{"formula": "KTaO3 (110) covered by RuAl (110)", "xc": "ML-r2SCAN+rVV10 with HSE06 band edges", "n-type barrier height [eV]": -0.21}
{"formula": "ErBi/c-BN (110) stack", "xc": "ML-r2SCAN with HSE06 band edges", "remark": "this method failed a lab check; 4f levels left out", "n-type barrier height [eV]": 2.46}
{"formula": "YRh/AlGaAs2 (110) stack", "xc": "ML-DFT (r2SCAN)", "energy per unit interface area [J/m2]": -0.20}
{"formula": "Sb43Ge6Te51 glass", "xc": "ML-r2SCAN+rVV10", "remark": "a learned potential made the glass", "density ρ [g cm⁻³]": 5.85}
{"formula": "81BaO–19SiO2 glass (mol%)", "xc": "ML-DFT (r2SCAN)", "remark": "a learned potential made the glass", "static dielectric constant": 16.1}
{"formula": "AlHfO6V(10-1) slab", "sg": "Pc, #7", "xc": "ML-DFT (r2SCAN)", "E_vac − E_VBM [eV]": 7.57}
{"formula": "Cr3Ge/GaAs (001) stack", "xc": "ML-r2SCAN with HSE06 band edges", "remark": "this method failed a lab check", "n-type barrier height [eV]": 0.70}
{"formula": "Cu2CdO4", "sg": "Fd-3m", "case": "Cd migration by the interstitial mechanism, charge: 1, path: the easiest", "xc": "ML-r2SCAN on a learned potential's paths", "E_mig [eV]": 0.30}
{"formula": "GaRu3Zr2", "sg": "Cmmm, #65", "xc": "ML-DFT (r2SCAN)", "formation energy from the elements [eV atom⁻¹]": -0.68}
{"formula": "Hf0.53Al0.47O1.115N0.434 glass", "xc": "ML-r2SCAN with HSE06's shift", "remark": "a learned potential made the glass; this method failed a lab check", "estimated Tauc band gap [eV]": 4.04}
{"formula": "β-Al0.5In0.25Ga1.25O3/β-In0.5Ga1.5O3 on β-Al1.25In0.25Ga0.5O3(−201)", "xc": "an ML model of a dielectric-dependent hybrid with spin–orbit coupling", "remark": "this method failed a lab check", "conduction-band edge of β-In0.5Ga1.5O3 above that of β-Al0.5In0.25Ga1.25O3 [eV]": -0.46}
{"formula": "AlP0.1875Sb0.8125/In0.8125Al0.1875As0.5Sb0.5 interface, strained to GaAs (001)", "xc": "ML-HSE06 with spin–orbit coupling", "remark": "this method failed a lab check", "conduction-band edge of In0.8125Al0.1875As0.5Sb0.5 above that of AlP0.1875Sb0.8125 [eV]": -0.20}
{"formula": "Cs2PtSe16", "sg": "P-4b2, #117", "xc": "ML-r2SCAN+rVV10", "effective hole mass [m0]": 2.68}
{"formula": "Pm-3n V3Si (111) grown on P-6m2 WN (10-10)", "xc": "ML-r2SCAN+rVV10", "remark": "this method failed a lab check", "work of separation W_sep [J/m2]": 3.88}
{"formula": "Au3Hg5Se10Sn2Tl5", "sg": "P-1, #2", "xc": "ML-r2SCAN+rVV10", "effective hole mass [m0]": 0.91}
{"formula": "Fm-3m NaCl (110) grown on Cmc21 BaMgF4 (010)", "xc": "ML-r2SCAN+rVV10", "remark": "this method failed a lab check", "work of separation W_sep [J/m2]": 0.50}
{"formula": "Zn0.8125Cd0.1875S0.25Se0.75/AlP interface, strained to Si0.375Ge0.625 (001)", "xc": "ML-HSE06 with spin–orbit coupling", "remark": "this method failed a lab check", "valence-band edge of Zn0.8125Cd0.1875S0.25Se0.75 above that of AlP [eV]": -0.12}
{"formula": "CuMgO4V", "sg": "Cmcm, #63", "case": "substitutional Cr on the Mg site (Cr_Mg)", "xc": "ML-hybrid DFT (HSE06)", "remark": "further charges may be stable", "transition level ε(+/0) measured from the VBM [eV]": 1.24}
{"formula": "InO6SbSr2", "sg": "R3, #146", "xc": "ML-DFT (r2SCAN)", "effective hole mass [m0]": 2.87}
{"formula": "La6ScIn", "sg": "P4/mmm", "xc": "ML-DFT (r2SCAN)", "formation energy from the elements [eV atom⁻¹]": -0.13}
{"formula": "ordered Ga0.2Al0.8P", "sg": "Imm2, #44", "case": "substitutional Mg on the Al site (Mg_Al)", "xc": "ML-r2SCAN with HSE06 band edges", "remark": "further charges may be stable", "transition level ε(0/-) measured from the VBM [eV]": 0.13}
{"formula": "Cu2LiPd2", "sg": "I4/mmm, #139", "xc": "ML-DFT (r2SCAN)", "room-temperature resistivity [μΩ·cm]": 3.40}
{"formula": "monolayer PbI2 on Co(0001)", "xc": "ML-r2SCAN+rVV10 with HSE06 band edges", "remark": "this method failed a lab check", "n-type barrier height [eV]": -0.04}
{"formula": "Im-3m Mo (111) contact to I-42d MgGeP2 (001)", "xc": "ML-r2SCAN+rVV10 with HSE06 band edges", "remark": "this method failed a lab check", "n-type barrier height [eV]": 1.03}
{"formula": "TiSiAs", "sg": "P4/nmm", "xc": "ML-DFT-PBEsol", "compression modulus [GPa]": 137}
{"formula": "AlGaSrTe4", "sg": "P4/nbm, #125", "xc": "ML-r2SCAN+rVV10", "remark": "without LO-TO splitting", "ω_max(Γ) [cm-1]": 336}
{"formula": "Bi6O20P4Sr", "sg": "P-1, #2", "case": "substitutional Cr on the Bi site (Cr_Bi)", "xc": "ML-hybrid DFT (HSE06)", "remark": "further charges may be stable", "transition level ε(+/0) measured from the VBM [eV]": 1.37}
{"formula": "CNi3Te", "sg": "Cmcm, #63", "xc": "ML-DFT (r2SCAN)", "estimated bandgap energy [eV]": 0.00}
{"formula": "Cs2TiBr6", "sg": "Fm-3m", "case": "(110) surface", "xc": "ML-r2SCAN+rVV10", "E_vac − E_VBM [eV]": 6.66}
{"formula": "weberite calcium pyroantimonate", "case": "substitutional Li on the Ca site (Li_Ca)", "xc": "ML-r2SCAN with HSE06 band edges", "remark": "further charges may be stable", "transition level ε(0/-) measured from the VBM [eV]": 1.23}
{"formula": "54.7TiO2–40SiO2–5.3Ta2O5 glass (mol%)", "xc": "ML-r2SCAN+rVV10", "remark": "a learned potential made the glass", "modulus of elasticity in tension [GPa]": 82}
{"formula": "N5NbWZr", "sg": "Pmmn, #59", "xc": "ML-r2SCAN+rVV10", "remark": "without LO-TO splitting", "ω_max(Γ) [cm-1]": 954}